Cd(0001) on Si3N4(0001) (β-silicon nitride structure) was studied in ML-r2SCAN+rVV10 with HSE06 band edges, where its electron barrier equals 3.62 eV. Within ML-r2SCAN+rVV10 with HSE06 band edges, Ag(111)/ZnTiO$_3$(0001) is found to have an electron barrier of 2.24 eV. Within ML-r2SCAN+rVV10 with HSE06 band edges, Os(0001) on ZnO(11−20) (wurtzite structure) is found to have an electron barrier of 0.21 eV. RuAl(110)/SnO$_2$(101) was studied in ML-r2SCAN+rVV10 with HSE06 band edges, where its electron barrier equals -0.13 eV. Within ML-r2SCAN+rVV10 with HSE06 band edges, Na(110)/rutile-type TiO$_2$(101) is found to have an electron barrier of 0.20 eV. Within ML-r2SCAN+rVV10 with HSE06 band edges, Cr(110)/Pb-terminated PbTiO$_3$(100) is found to have an electron barrier of 0.63 eV. Within ML-r2SCAN+rVV10 with HSE06 band edges, Cr(110) on La2O3(0001) (A-type sesquioxide structure) is found to have an electron barrier of 1.09 eV. CuAu(101)/AlF$_3$(01−12) was studied in ML-r2SCAN+rVV10 with HSE06 band edges, where its electron barrier equals 2.21 eV. Within ML-r2SCAN+rVV10 with HSE06 band edges, Pt$_3$Sn(111)/corundum-type Al$_2$O$_3$(01−12) is found to have an electron barrier of 4.56 eV. Within ML-r2SCAN+rVV10 with HSE06 band edges, Cd(0001)/Mg-terminated KMgF$_3$(001) is found to have an electron barrier of 4.33 eV. Ir(001)/Sc$_2$O$_3$(110) was studied in ML-r2SCAN+rVV10 with HSE06 band edges, where its electron barrier equals 2.71 eV. Ce(001) on ZrO2(210) (polar orthorhombic hafnia structure) was studied in ML-r2SCAN+rVV10 with HSE06 band edges, where its electron barrier equals 0.99 eV.